Surrogate-model predictions for possibly hypothetical materials (not simulated directly):

When a (310)-oriented B8Pt surface [I4/mmm] is calculated with ML-r2SCAN meta-GGA, the surface energy γ is 1.9 J/m2.

When a (110)-oriented YLi2 surface [I4/mmm] is calculated with ML-RPBE, the DFT-RPBE adsorption energy E_ads of N is -2.1 eV.

We ran ML-r2SCAN, quasi-harmonic to first order on ZrSiBi12Te10 [P-1] and found that its r2SCAN-calculated average linear thermal expansivity at T = 300 K is 18 10⁻⁶/K.

When substitutional Fe on the Cu site in Cu2CdGeSe3S [Cm] (growth conditions giving the lowest defect formation energy) is calculated with ML-r2SCAN with HSE06 band edges (remark: further charges may be stable), the defect formation enthalpy with the Fermi energy at midgap is 0.5 eV.

When the S self-interstitial in RbBiS2 [R-3m] (growth conditions giving the lowest defect formation energy) is calculated with ML-r2SCAN+rVV10 with HSE06 band edges (remark: further charges may be stable), the defect formation enthalpy with the Fermi energy at midgap is 1.3 eV.

When a (100)-oriented ZnSr2TiO5 surface [Immm] (from the bulk band edges) is calculated with ML-r2SCAN meta-GGA, the E_vac − E_VBM is 4.5 eV.

When a LaScO3/Ca0.5Pb0.5SnO3 heterostructure, coherently strained to (001)-oriented PbHfO3 is calculated with an ML model of a dielectric-dependent hybrid + spin-orbit coupling (remark: this method failed a lab check), the electron barrier from the first layer into the second layer is -2.3 eV.

We ran ML-r2SCAN+rVV10 on amorphous Zr54Ba25Hf21 oxynitride with 47% N (remark: a learned potential made the glass) and found that its elastic modulus (E) is 97 GPa.

When C16H14CdO7 [Cc] is calculated with ML-HSE06 hybrid DFT, the predicted band gap Eg is 4.2 eV.

When Sc4SnO8 [C2/m] is calculated with ML-HSE06 hybrid DFT, the E_form is -3.2 eV atom⁻¹.

We ran ML-r2SCAN on a learned potential's paths on interstitial Y diffusion in Y5ScGa4 [P4/mmm] (path: the easiest) and found that its activation barrier for hopping is 0.4 eV.

We ran ML-r2SCAN+rVV10 with HSE06 band edges on 1L PtTe2 in contact with Y(0001) (remark: this method failed a lab check) and found that its n-type SBH is 1.0 eV.

When non-crystalline Si0.74Al0.16Sr0.1OxNy (N/(N+O) = 0.12) is calculated with ML-r2SCAN meta-GGA (remark: a learned potential made the glass), the form. energy is -2.7 eV atom⁻¹.

When cubic pyrochlore Cd2Nb2O7 is calculated with ML-r2SCAN meta-GGA, the modulus of rigidity is 84 GPa.

When the (021) surface of CeNbRu2 [C222] is calculated with ML-r2SCAN meta-GGA, the E_vac − EF is 3.1 eV.

We ran ML-HSE06 hybrid DFT on Al2GeS4 [Cccm] and found that its ε∞ is 7.1.